{"formula": "Cs2Rb2Si2PdO7", "sg": "P-1", "xc": "ML-HSE06 hybrid DFT", "electronic permittivity": 2.68}
{"formula": "CaAg2V4O12", "sg": "P4/nbm", "xc": "ML-HSE06 hybrid DFT", "electronic permittivity": 4.03}
{"formula": "Ba2Sb2O2Se3", "sg": "C2/m", "xc": "ML-HSE06 hybrid DFT", "electronic permittivity": 8.6}
{"formula": "Y2NpO6", "sg": "Immm", "xc": "ML-HSE06 hybrid DFT", "electronic permittivity": 5.13}
{"formula": "Na2SrFeV2O8", "sg": "C2/m", "xc": "ML-HSE06 hybrid DFT", "electronic permittivity": 3.70}
{"formula": "Sr2BeO3", "sg": "C2/c", "xc": "ML-HSE06 hybrid DFT", "electronic permittivity": 3.23}
{"formula": "Bi3CoO6", "sg": "R-3", "xc": "ML-r2SCAN meta-GGA", "electronic permittivity": 7.14}
{"formula": "RbFeF3", "sg": "Cm", "xc": "ML-HSE06 hybrid DFT", "electronic permittivity": 2.28}
{"formula": "CZGeS", "sg": "P-42m", "xc": "ML-HSE06, on the structure from rev-vdW-DF2", "electronic permittivity in HSE06": 6.71}
{"formula": "Cu2HfSe3", "sg": "C2/m", "xc": "ML-r2SCAN and r2SCAN+rVV10", "electronic permittivity": 9.8}
{"formula": "Tm3In5Se12", "sg": "Ia-3d", "xc": "ML-HSE06+D3", "electronic permittivity": 7.72}
{"formula": "delafossite-type CuNbN2", "xc": "ML-HSE06, on the structure from r2SCAN", "electronic permittivity in HSE06": 12.6}
{"formula": "Y24Ge2TeO43", "sg": "I23", "xc": "ML-HSE06 hybrid DFT", "electronic permittivity": 3.72}
{"formula": "K3Na3(BO3)2", "sg": "R-3c", "xc": "ML-r2SCAN meta-GGA", "electronic permittivity": 2.42}
{"formula": "barium tungsten oxide", "sg": "P2/c", "xc": "ML-r2SCANh", "electronic permittivity": 3.49}
{"formula": "LiSi3N4", "sg": "P63/mmc", "xc": "ML-r2SCAN meta-GGA", "electronic permittivity": 4.42}
{"formula": "CrO(PO4)", "sg": "Ama2", "xc": "ML-HSE06 hybrid DFT", "electronic permittivity": 3.29}
{"formula": "PbPdSi(P2O7)2", "sg": "P2_1/m", "xc": "ML-r2SCAN meta-GGA", "electronic permittivity by r2SCAN": 3.05}
{"formula": "Y2CoSe4", "sg": "Fd-3m", "xc": "ML-HSE06 hybrid DFT", "electronic permittivity": 6.59}
{"formula": "BiLaCdWO6", "sg": "Amm2", "xc": "ML-r2SCAN+U and HSE06", "electronic permittivity": 5.71}
{"formula": "alpha-Bi5O7I", "xc": "ML-HSE06 hybrid DFT", "electronic permittivity": 5.17}
{"formula": "CaYAlHfO6", "sg": "Pc", "xc": "ML-r2SCAN meta-GGA", "electronic permittivity by r2SCAN": 4.00}
{"formula": "TlSbCd2S6", "sg": "P2_1", "xc": "ML-HSE06 hybrid DFT", "electronic permittivity": 5.91}
{"formula": "Rb3Y4FeTe6Se3", "sg": "P2_1", "xc": "ML-HSE06 hybrid DFT", "electronic permittivity": 5.94}
{"formula": "magnesium metaborate", "sg": "P2_1/c", "xc": "ML-r2SCAN meta-GGA", "electronic permittivity by r2SCAN": 2.86}
{"formula": "K2Rb4ThTc2F18", "sg": "Cm", "xc": "ML-r2SCAN and HSE06", "electronic permittivity": 2.14}
{"formula": "Cu2RhO2F", "sg": "Pnma", "xc": "ML-r2SCAN meta-GGA", "electronic permittivity by r2SCAN": 8.7}
{"formula": "CaMgTeS", "sg": "P21", "xc": "ML-HSE06 hybrid DFT", "electronic permittivity": 4.73}
{"formula": "K2RbZn3Sb3", "sg": "P63/mmc", "xc": "ML-HSE06 hybrid DFT", "electronic permittivity": 8.4}
{"formula": "Ba5Be5Zn2Te12", "sg": "P3m1", "xc": "ML-r2SCAN meta-GGA", "electronic permittivity": 6.60}
{"formula": "C11H21N3", "sg": "Cc", "xc": "ML-HSE06 hybrid DFT", "electronic permittivity": 2.46}
{"formula": "FeAc2BiO6", "sg": "P2_1/c", "xc": "ML-r2SCAN meta-GGA", "electronic permittivity": 5.92}